Estimates, from a fitted model

Columns: ML-estimated elastic constant c11 [GPa]; ML-estimated highest Raman-active frequency [cm⁻¹]; ML-estimated enthalpy of formation [eV atom⁻¹]; ML-estimated Young's modulus [GPa]; ML-estimated shear modulus μ [GPa]
Nb0.37Mo0.63: 388 283 -0.09 243 90
Y0.97Ho0.03: 75 154 -0.08 62 25
Gd0.25Y0.75Ni3: 196 290 -0.37 158 59
La0.9Cr0.1: 42.1 145 -0.04 35.9 14
Fe0.4Mn0.6: 173 312 -0.04 194 76
Cs2PtS3I6Br24: 12.9 401 -0.46 11.3 4.4
Cu2.9492Re0.1363Al0.7725Be0.142 [Fm-3m, No. 225]: 178 392 -0.10 154 57
Ga2.925Sr0.081Mg0.069Al1.65In0.25Si3O12: 227 1089 -2.9 165 62
antimony monophosphide (SbP): 121 307 -0.04 69 28
Fe8.91Ti4.09: 259 377 -0.27 215 80
La0.495Sc0.005Sr0.4Ca0.1FeO3: 257 651 -2.6 196 78
TiFeCo2: 225 287 -0.30 191 74
Zn0.96I0.04: 118 215 -0.10 98 36
Co3Fe2(SiO4)3: 282 956 -2.2 198 76
K9Ge3N7: 68 754 -0.29 43.0 17
YFeAl: 133 299 -0.35 116 45
ScAlSi2 [Fm-3m, No. 225]: 169 392 -0.48 142 56
BaNaF3: 101 339 -3.7 74 31
CoAl2: 240 397 -0.40 202 80
KCl0.97O0.03: 39.2 169 -2.2 23.3 9
Ni0.74Fe0.18Mg0.08Al0.398Ga1.592O4: 278 777 -2.2 212 80
CdPt: 228 161 -0.38 133 49
Zn3Al2(GeO4)3: 269 883 -2.4 209 80
LiCuF3: 89 619 -2.4 82 32